ML-r2SCAN predicts that Cs$_2$PuF$_8$ (I4/mmm, tetragonal) has a formation energy per atom of -3.14 eV per atom. ML-r2SCAN predicts that Ti$_4$Ir$_3$Pt (P2/m, monoclinic) has a formation energy per atom of -0.93 eV per atom. ML-r2SCAN+U gives BaIr$_3$O$_9$ (P2$_1$/m, monoclinic) a formation energy per atom of -1.21 eV per atom. ML-r2SCAN predicts that Y$_3$As$_4$ (R-3m, rhombohedral) has a formation energy per atom of -1.35 eV per atom. ML-r2SCAN predicts that MgSn4Ir2Pt5 (P4/mmm) has a formation energy per atom of -0.41 eV per atom. ML-r2SCAN predicts that NaAlNb(AsO$_4$)$_3$ (P-1, triclinic) has a formation energy per atom of -2.00 eV per atom. ML-r2SCAN predicts that Sc$_2$Cu$_6$Zn (P-3m1, trigonal) has a formation energy per atom of -0.17 eV per atom. ML-PBEsol predicts that Sc$_4$GaSnN (Cmcm, orthorhombic) has a formation energy per atom of -1.05 eV per atom. ML-r2SCAN+rVV10 gives Se8H7SrF3As4O4S (Cc) a formation energy per atom of -1.01 eV per atom. ML-r2SCAN predicts that Ca$_3$Ge (Pnma, orthorhombic) has a formation energy per atom of -0.46 eV per atom. ML-r2SCAN+rVV10 gives C$_{14}$H$_{17}$NO$_3$S (P2$_1$, monoclinic) a formation energy per atom of -0.19 eV per atom. ML-r2SCAN gives Na$_3$Gd$_3$Lu$_2$ZnO$_{10}$ (P-1, triclinic) a formation energy per atom of -3.02 eV per atom. ML-r2SCAN+rVV10 gives MgBiI (P3m1, trigonal) a formation energy per atom of -0.61 eV per atom. ML-r2SCAN gives Rb$_8$Pa$_6$BiSbO$_{24}$ (P-1, triclinic) a formation energy per atom of -2.83 eV per atom. ML-r2SCAN+rVV10 predicts that Ag$_2$MgSnTe$_4$ (Pmn2$_1$, orthorhombic) has a formation energy per atom of -0.34 eV per atom. ML-r2SCAN gives Sc$_2$TaWC$_4$ (P2/m, monoclinic) a formation energy per atom of -0.67 eV per atom. ML-r2SCANh predicts that ordered Mg$_{0.875}$Cd$_{0.125}$CaO$_2$ (C2/m, monoclinic) has a formation energy per atom of -2.89 eV per atom. ML-r2SCAN gives K$_2$TeO$_2$F$_4$ (I4/m, tetragonal) a formation energy per atom of -2.27 eV per atom. ML-r2SCAN predicts that ZrZnGa$_{10}$ (P-31m, trigonal) has a formation energy per atom of -0.04 eV per atom. ML-r2SCAN predicts that PdAu$_6$In (Amm2, orthorhombic) has a formation energy per atom of -0.13 eV per atom. ML-r2SCAN+rVV10 predicts that TlK3In6ScTeSe12 (R3) has a formation energy per atom of -0.93 eV per atom. ML-r2SCAN+D4 predicts that BiInO$_2$Se (P-1, triclinic) has a formation energy per atom of -1.25 eV per atom. ML-r2SCAN gives YScB$_2$Mo$_4$O$_{18}$ (P1, triclinic) a formation energy per atom of -2.54 eV per atom. ML-r2SCAN predicts that InRhP (P-62m) has a formation energy per atom of -0.45 eV per atom.